Crystal, Symmetry, Case, Theory, Median free path of the heat carriers [nm]
trigonal MgZrI6 (magnesium zirconium iodide), "P-31c, #163", temp. 300 K, ML-r2SCAN+rVV10, 16.3
orthorhombic ordered Hf0.75Zr0.125Ti0.125S2, "Pcca, #54", temp. 300 K, ML-r2SCAN meta-GGA, 88
Sr7Zn2N6, C2/m, at 300 K, ML-r2SCAN meta-GGA, 16.8
tetragonal Na2LaAlS4 (sodium lanthanum aluminum sulfide), "I-42m, #121", temp. 300 K, ML-r2SCAN+rVV10, 5.6
pyrochlore neodymium hafnium oxide, -, temp. 300 K, ML-r2SCAN meta-GGA, 22.2
tetragonal K2BeCl4 (potassium beryllium chloride), "P4/mmm, #123", temp. 300 K, ML-r2SCAN+rVV10, 4.4
rhombohedral KGdO2 (potassium gadolinium oxide), "R-3m, #166", temp. 300 K, ML-r2SCAN meta-GGA, 20.8
SnB2O4, C2/c, at 300 K, ML-r2SCAN+U, 9.3
monoclinic CaPtO3 (calcium platinum oxide), "C2/c, #15", temp. 300 K, ML-r2SCAN meta-GGA, 58
tetragonal BaSr12Sn3Te16 (barium strontium tin telluride), "P4/mmm, #123", temp. 300 K, ML-r2SCAN+rVV10, 14.9
Ho(CO3)Br, Pnma, at 300 K, ML-r2SCAN meta-GGA, 11.0
tetragonal ZnSnSb2 (zinc tin antimonide), "I-42d, #122", temp. 300 K, ML-r2SCAN+rVV10, 225
monoclinic Zn3TeSe2, "Cc, #9", temp. 300 K, ML-r2SCAN meta-GGA, 166
K2SeO3, P-3m1, at 300 K, ML-r2SCAN+U+rVV10, 4.8
trigonal Cd6Te5S, "P3m1, #156", temp. 300 K, ML-r2SCAN+rVV10, 92
tetragonal Ra5Au2O8 (radium gold oxide), "I4/mmm, #139", temp. 300 K, ML-r2SCAN meta-GGA, 12.1
triclinic Ba6Sr2CaAs6 (barium strontium calcium arsenide), "P1, #1", temp. 300 K, ML-r2SCAN+rVV10, 16.3
orthorhombic In2Se2Te, "Imm2, #44", temp. 300 K, ML-r2SCAN+rVV10, 19.2
trigonal V3CrGa4Cu2Ag6O16, "P-3m1, #164", temp. 300 K, ML-r2SCAN+U, 44
monoclinic Ba4La2GdAlO10, "P21, #4", temp. 300 K, ML-r2SCAN meta-GGA, 3.7
hexagonal Eu4Ge3Br6O4, "P63mc, #186", temp. 300 K, ML-r2SCAN+rVV10, 9.7
FePbSbO6, P1, at 300 K, ML-r2SCAN+U, 62
trigonal Hf2N2O, "P-3m1, #164", temp. 300 K, ML-r2SCAN meta-GGA, 23.8
triclinic Cs4Li2Zn3Ge3As8, "P-1, #2", temp. 300 K, ML-r2SCAN+rVV10, 24.4